| formula | method | remark | work of separation [J/m²] |
|---|---|---|---|
| tetragonal TiAlN<sub>2</sub> (001) [rock salt (100)] deposited on tetragonal CuGaSe<sub>2</sub> (110) | ML-r2SCAN+rVV10 | this method failed a lab check | 1.31 |
| hexagonal Ru (0001) deposited on cubic NaBr (100) | ML-r2SCAN+rVV10 | this method failed a lab check | 0.57 |
| cubic HfN (100) deposited on post-perovskite CaPtO<sub>3</sub> (010) | ML-r2SCAN+rVV10 | this method failed a lab check | 4.99 |
| fluorite CaF<sub>2</sub> (111) deposited on SnSe (100) (Pnma) | ML-r2SCAN+rVV10 | this method failed a lab check | 0.26 |
| B2 PrMg (100) deposited on orthorhombic BaZnF<sub>4</sub> (010) | ML-r2SCAN+rVV10 | this method failed a lab check | 1.08 |
| tetragonal Nb<sub>3</sub>B<sub>2</sub> (100) deposited on cubic GaP (110) | ML-r2SCAN+rVV10 | this method failed a lab check | 2.96 |
| fcc Au (111) deposited on rutile RuO<sub>2</sub> (110), lattice match 2 | ML-r2SCAN+rVV10 | this method failed a lab check | 1.17 |
| orthorhombic GeSe (001) deposited on orthorhombic Y<sub>3</sub>TaO<sub>7</sub> (010) | ML-r2SCAN+rVV10 | this method failed a lab check | 0.76 |
| monoclinic NbTe<sub>2</sub> (10-1) deposited on monoclinic SrNb<sub>2</sub>O<sub>6</sub> (010) | ML-r2SCAN+rVV10 | this method failed a lab check | 0.35 |
| R-3m KDyS2(10-14) on Fm-3m GeTe(110), fit 2 | ML-r2SCAN+rVV10 | this method failed a lab check | 0.42 |
| orthorhombic Ag<sub>3</sub>Sn (021) deposited on trigonal HfTe<sub>2</sub> (0001) | ML-r2SCAN+rVV10 | this method failed a lab check | 0.54 |
| cubic Yb (111) deposited on hexagonal ZnO (10-10) | ML-r2SCAN+rVV10 | this method failed a lab check | 2.76 |
| P6/mmm TaB2(0001) on P63/mmc LaSeF(10-10) | ML-r2SCAN+rVV10 | this method failed a lab check | 1.18 |
| tetragonal Bi<sub>2</sub>OS<sub>2</sub> (001) deposited on tetragonal BaCu<sub>2</sub>O<sub>2</sub> (001) | ML-r2SCAN+rVV10 | this method failed a lab check | 0.93 |
| orthorhombic BaTiO<sub>3</sub> (100) deposited on Ga<sub>2</sub>Ge<sub>2</sub>O<sub>7</sub> (010) (C2/m), lattice match 3 | ML-r2SCAN+rVV10 | this method failed a lab check | 1.64 |
| P212121 BaSiO3(001) on P4mm PbTiO3(100) | ML-r2SCAN+rVV10 | this method failed a lab check | 1.35 |